# Properties predicted by machine learning for known or invented materials (not first-principles results)

## In5AlO4 [P4/nmm, No. 129], (103) facet
ML-RPBE results
ΔE_OH* (RPBE): -0.48 eV

## C12H32Er2O22 [P-1], (010) surface
ML-r²SCAN results
DFT-r2SCAN OH adsorption energy: 1.52 eV

## Fe2TaAl [Fm-3m, No. 225], (110) facet
ML-r²SCAN results
DFT-r2SCAN NH3 adsorption energy: -1.36 eV

## Zr4Ge4Sb3In [P4mm, No. 99], (001) facet
ML-RPBE results
RPBE adsorption energy of H: 0.09 eV

## LaS [Fm-3m], (100) surface
an ML model of the study of adsorption in HSE06+D4 (starting from r2SCAN+rVV10's structures) results
S* adsorption energy ΔE_ads (hybrid DFT, HSE06+D4): -1.36 eV

## LiMg4Cd4 [P-3m1], (10-11) surface
ML-RPBE results
RPBE adsorption energy of N: 0.19 eV

## Ni3Ge [Pm-3m, No. 221], (110) facet
ML-BEEF-vdW, on RPBE's structures results
E_ads(H) from BEEF-vdW: -0.62 eV

## Th(HPO3)2 [P-3m1], (10-12) surface
an ML model of the study of adsorption in HSE06 (starting from r2SCAN's structures) results
OH adsorption energy (HSE06): 1.98 eV

## TaCoAs2 [Pnma, No. 62], (001) facet
ML-RPBE results
ΔE_CH3* (RPBE): 0.55 eV

## BaRuInP [P4/nmm, No. 129], (001) facet
an ML model of the study of adsorption in HSE06 (starting from r2SCAN's structures) results
CO adsorption energy (HSE06): -0.61 eV

## SrMn3(P2O7)2 [P21/c], (001) surface
ML-RPBE results
RPBE adsorption energy of C: 4.68 eV

## Ag3Te2 [Cm, No. 8], (11-2) facet
an ML model of the study of adsorption in HSE06+D4 (starting from r2SCAN+rVV10's structures) results
adsorption energy E_ads of CO calculated using HSE06 with the D4 dispersion correction: -0.36 eV

## CaIn5Ga [P4/mmm, No. 123], (100) facet
ML-r²SCAN results
DFT-r2SCAN OOH adsorption energy: 2.53 eV

## PtIn2 [Fm-3m, No. 225], (111) facet
ML-r²SCAN results
r²SCAN ΔE_ads(H): -0.07 eV

## GeIrO4 [Cmmm], (010) surface
ML-RPBE results
ΔE_OOH* (RPBE): 4.10 eV

## ZnPt4Ga2 [P4_2/mnm, No. 136], (211) facet
ML-RPBE results
RPBE adsorption energy of N: 1.04 eV

## AgCu(CN)4 [Cmcm], (001) surface
an ML model of the study of adsorption in HSE06 (starting from r2SCAN+rVV10's structures) results
CO adsorption energy (HSE06): -0.11 eV

## Fe2Ni4Ru [P4bm, No. 100], (100) facet
ML-RPBE results
RPBE adsorption energy of H: -0.52 eV

## Nd4Rh4Ge3 [C2/c, No. 15], (010) facet
ML-r²SCAN results
DFT-r2SCAN CO adsorption energy: -2.32 eV

## Sr3GaN [Cmcm, No. 63], (010) facet
an ML model of the study of adsorption in HSE06 (starting from r2SCAN's structures) results
E_ads(F) from HSE06: -2.65 eV

## Sc2Ti3Fe2WN8 [P1, No. 1], (001) facet
ML-r²SCAN results
r²SCAN ΔE_ads(N): -0.01 eV

## LiNd2Si2 [P4/mbm, No. 127], (301) facet
ML-RPBE results
ΔE_CO* (RPBE): -1.31 eV

## SrZr3As4 [Pm-3m, No. 221], (100) facet
an ML model of the study of adsorption in HSE06 (starting from r2SCAN's structures) results
E_ads(N) from HSE06: 0.32 eV

## Ca3In12Ga [P4/mmm, No. 123], (001) facet
ML-r²SCAN results
r²SCAN ΔE_ads(H): 0.17 eV

## AgNi2Te3 [P-3m1, No. 164], (01-11) facet
ML-RPBE results
RPBE adsorption energy of O: 1.70 eV

## Zr3Zn2Sb [Immm], (010) surface
ML-r²SCAN results
DFT-r2SCAN CO adsorption energy: -2.37 eV

## Ag6SeS2 [C2/m, No. 12], (010) facet
an ML model of the study of adsorption in HSE06 (starting from r2SCAN+rVV10's structures) results
E_ads(S) from HSE06: 0.74 eV

## LiS2Sc [Fm-3m], (111) surface
ML-RPBE results
RPBE adsorption energy of O: 1.34 eV

## NiS (nickel(II) sulfide) [R-3m, No. 166], (0001) facet
ML-RPBE results
RPBE adsorption energy of O: 1.99 eV

## KTi12Se16 [P-1], (11-3) surface
an ML model of the study of adsorption in HSE06+D4 (starting from r2SCAN's structures) results
H* adsorption energy ΔE_ads (hybrid DFT, HSE06+D4): -0.63 eV

## Na3La3TlGa9Fe2 [Immm], (011) surface
an ML model of the study of adsorption in HSE06 (starting from r2SCAN's structures) results
E_ads(H) from HSE06: -0.45 eV

## TiIrPd4 [F-43m], (111) surface
an ML model of the study of adsorption in HSE06 (starting from r2SCAN's structures) results
CO adsorption energy (HSE06): -2.23 eV